Neural-network predictions for possibly hypothetical materials (not calculations)

Compound	Theory	Remark	Result
GaAs₁₋ₓSbₓ (x = 0.4375)/InAs₁₋ₓPₓ (x = 0.875) on InAs(001)	ML-HSE06+SOC	this method failed a lab check	valence band step from InAs₀.₁₂₅P₀.₈₇₅ to GaAs₀.₅₆₂₅Sb₀.₄₃₇₅ 0.66 eV
amorphous Cu79Co21	ML-r2SCAN	a learned potential made the glass	mass density 8.88 g/cm³